P63/mmc Dy(10-11) on Fm-3m K2Se(110)
functional: ML-r²SCAN+rVV10
remark: this method failed a lab check
work of separation: 0.86 J/m²

Zn5OS4 [P1]
functional: ML-r2SCAN
bulk modulus: 86 GPa

Sc3TcN4 [Pm-3m], (210) slab
functional: ML-r2SCAN
work function: 3.02 eV

BaGa12O19 [P63mc]
functional: ML-r2SCAN
static permittivity: 14.3

ordered Sr0.5Ca1.5Pd [C2/m]
functional: ML-r2SCAN
shear modulus: 13.2 GPa

RuCr2 [Immm], (031) surface
functional: ML-r2SCAN
surface energy: 2.53 J/m2

Cs2UO4 [I4/mmm]
functional: ML-r2SCAN
static permittivity: 11.8

CuSnSbS4 [Imma]
functional: ML-r2SCAN
predicted band gap: 0.00 eV